These calculated values have been blurred a little, so none is exact

approximate HSE06 run on rhombohedral LaAlO3, vacancy on the aluminum site next to an oxygen vacancy finished: ε(-1/-2) − E_V = 4.23 eV
approximate HSE06 run on wurtzite AlN, Y on Al's site next to a vacancy of Al (remark: Y_Al–v_Al can rearrange into a lower defect) finished: transition level above valence band (0/-1) = 2.1 eV
approximate HSE06 run on monoclinic ZrO2 in P21/c, substitutional C on the O sublattice next to an Y_Zr substitution finished: charge-conserving binding energy for C_O(-2) + Y_Zr(-1) → C_O–Y_Zr(-3) = -0.86 eV
approximate r2SCAN run on Sc2O3 in Ia-3, Mo interstitial carrying total charge +2, bixbyite, unpaired electrons: 2 finished: long-range migration barrier (in all three dimensions) = 2.67 eV
approximate HSE06 run on monoclinic HfO2 in P21/c, nearest-neighbor pair of a F_i interstitial and Sr replacing a Hf atom (remark: Sr_Hf–F_i(-1) can rearrange into a lower defect; the host may rearrange around Sr_Hf–F_i(-1); Sr_Hf–F_i can rearrange into a lower defect; the host may rearrange around Sr_Hf(0); F_i can rearrange into a lower defect) finished: association energy for Sr_Hf(0) + F_i(-1) → Sr_Hf–F_i(-1) = 2.14 eV
approximate HSE06 run on diamond cubic Si, Ga on Si's site next to S on Si's site finished: binding energy (attraction positive) for Ga_Si(-1) + S_Si(+2) → Ga_Si–S_Si(+1) = 1.55 eV
approximate HSE06 run on β-Ga2O3, extra, interstitial gallium atom beside nitrogen replacing an oxygen atom finished: neutral binding energy = 2.81 eV
approximate r2SCAN run on WSe2 in P63/mmc, interstitial Si atoms carrying total charge +2, bulk 2H finished: migration enthalpy (within the (0 0 1) plane) = 0.8 eV
approximate HSE06 run on zircon, ZrSiO4, complex of a vacant O site and a H_i interstitial (remark: the atom fills the vacancy) finished: CBM-referenced depth of ε(+3/+1) = 4.59 eV
approximate HSE06 run on hexagonal GaN, Ca at a site normally held by Ga next to Ca on the Ga sublattice (remark: the host may rearrange around Ca_Ga–Ca_Ga(+1)) finished: equilibrium binding energy at the valence band's top = 0.35 eV
approximate HSE06 run on tetragonal SrTiO3, Nb_Ti-H_i complex (remark: sensitive to the host's soft mode; the perfect host can distort, which the reference lacks) finished: binding energy of the neutral pair = -0.64 eV
approximate HSE06 run on bixbyite In2O3, 1NN complex of Hf occupying one In site with N occupying one O site (remark: Hf_In–N_O(+3) has rearranged away from the named sites) finished: pair binding energy at total charge +3 = -0.76 eV
approximate HSE06 run on ZnO, Al_Zn-V_Zn pair in charge state -1, wurtzite finished: diffusion barrier (within the (0 0 1) plane) = 2.48 eV
approximate HSE06 run on diamond, N on C's site next to interstitial C finished: ε(0/-1) − E_V = 4.06 eV
approximate HSE06 run on α-quartz SiO2, Mg substituting for Si and Ge at a site normally held by Si side by side finished: fixed-charge binding energy (q = -2) = 0.39 eV
approximate r2SCAN run on zinc-blende GaSb, interstitially diffusing Cl with charge -1 finished: migration barrier (in all three dimensions) = 0.79 eV